Learned estimates of DFT results for possibly hypothetical materials (not first-principles results).

Calculations on a vacant sulfur site (Va_S) in Rb2PtSeS (space group Imm2) with ML-HSE06 hybrid DFT (remark: further charges may be stable) yield a transition level above valence band (0/-1) of 1.9 eV. With ML-HSE06 hybrid DFT, we obtain for a vacant oxygen site (Va_O) in GaVO4 (gallium vanadium oxide) (space group Cmcm) (remark: further charges may be stable) a transition level above valence band (0/-1) of 3.8 eV.